Q: What does ML-r2SCAN+rVV10 give for PaCsS2 in P2_1/m?
A: The ωp is 1.15 eV.

Q: What does ML-r2SCAN give for MgNiAu2 in I4/mmm?
A: The ωp is 5.72 eV.

Task: estimate the ML-r2SCAN result for Sr6AgAu2N in R3.
Answer: ωp 1.74 eV

Q: What does ML-r2SCAN+rVV10 give for Ag2SbTe3 in Immm?
A: The ωp is 4.72 eV.

Q: What does ML-r2SCAN give for BaCuIn4 in Cmcm?
A: The ωp is 4.60 eV.

Q: What does ML-r2SCAN give for La3Hf3Ta6Ge4Ru2 in P4_2/nnm?
A: The ωp is 2.97 eV.

Q: What does ML-r2SCAN give for Zn3PtSc4 in P4/mmm?
A: The ωp is 4.13 eV.

Q: What does ML-r2SCAN, from the Fermi surface give for ZrTi3Sb2 in Pmc21?
A: The ⟨ωp⟩ is 1.81 eV.

Q: What does ML-r2SCAN give for Ni8TeGa2 in C2/m?
A: The ωp is 3.59 eV.

Q: What does ML-r2SCAN give for HfTiMo5AsIr in Pnma?
A: The ωp is 3.16 eV.

Task: estimate the ML-r2SCAN result for RhV6As in Pm-3.
Answer: ωp 2.77 eV

Q: What does ML-r2SCAN, from the Fermi surface give for Ti9Cu9Sn3N13 in Pmc21?
A: The ⟨ωp⟩ is 2.56 eV.

Task: estimate the ML-r2SCAN result for Ta10Mn9Ga15Ge6 in I4/mcm.
Answer: ωp 1.89 eV

Task: estimate the ML-r2SCAN result for AlMoTi6 in Amm2.
Answer: ωp 2.14 eV

Task: estimate the ML-r2SCAN result for ZrV6Sb in Pm-3.
Answer: ωp 2.36 eV

Task: estimate the ML-r2SCAN result for ScPt5Cu4 in P4/mmm.
Answer: ωp 5.35 eV